Surrogate-model predictions for real and hypothetical materials:

With ML-r2SCAN, we obtain for AlTlOF4 (space group P41212) a mh* along c of 6 m₀.

With ML-r2SCAN+U, we obtain for CoRh₃O₆ (space group No. 146) a mh* along c of 3 m₀.

Calculations on MgScSiAg₂BS₇ (space group No. 12) with ML-r2SCAN+rVV10 yield a mh* along c of 1.5 m₀.

With ML-r2SCAN+rVV10, we obtain for Rb6Ca3Te3Se2S4 (space group P-62m) a mh* along c of 1.8 m₀.

Calculations on Ca₂CdBiSb (space group No. 36) with ML-r2SCAN+rVV10 yield a mh* along c of 0.25 m₀.

Calculations on La₂MnTiS₆ (space group No. 12) with ML-r2SCAN yield a mh* along c of 1.9 m₀.

With ML-r2SCAN, we obtain for Ca₃Zn₆(B₃O₁₀)(BO₃)₂F (space group No. 176) a mh* along c of 5 m₀.

Calculations on CsPaTeO₆ (space group No. 74) with ML-r2SCAN yield a mh* along c of 2.3 m₀.

Calculations on Ba₄Gd₆TlBO₁₅ (space group No. 45) with ML-r2SCAN yield a mh* along c of 2.6 m₀.

Calculations on α-PbO2-type MgF₂ with ML-r2SCAN yield a mh* along c of 9 m₀.

With ML-r2SCAN+rVV10, we obtain for Cs₂Cd(CO₃)₂ (space group No. 166) a mh* along c of 24 m₀.

With ML-r2SCAN+U, we obtain for BaMnVF7 (space group C2/c) a mh* along c of 21 m₀.

Calculations on Cs₂LaGaO₄ (space group No. 82) with ML-r2SCAN yield a mh* along c of 6 m₀.

With ML-r2SCAN, we obtain for KNaSb2O4 (space group C2) a mh* along c of 1.1 m₀.

Calculations on Sr₂SiS₄ (space group No. 11) with ML-r2SCAN+rVV10 yield a mh* along c of 1.7 m₀.

Calculations on Ge₂SiS₆ (space group No. 72) with ML-r2SCAN+rVV10 yield a mh* along c of 1.4 m₀.